# ML estimates for real and hypothetical materials (not simulated directly)

We ran ML-r2SCAN on Pt3Rh3V2 (space group P-6m2) and found that its K_0 is 268 GPa. We ran ML-r2SCAN on AuNbTa2 (space group Fm-3m) and found that its K_0 is 208 GPa. When Nd10S19 (space group P42/n) is calculated with ML-r2SCAN, the K_0 is 80 GPa. When Sr3B2S6 (space group R-3c) is calculated with ML-r2SCAN, the K_0 is 37.1 GPa. When AgPd2Ge2 (space group C2/m) is calculated with ML-r2SCAN, the K_0 is 121 GPa. When AlIrNiMg2 (space group I4mm) is calculated with ML-r2SCAN, the K_0 is 108 GPa. We ran ML-r2SCAN on PdFeSrAs2 (space group I-4m2) and found that its K_0 is 66 GPa. We ran ML-r2SCAN on Ga6Zn8Ag (space group R-3) and found that its K_0 is 70 GPa.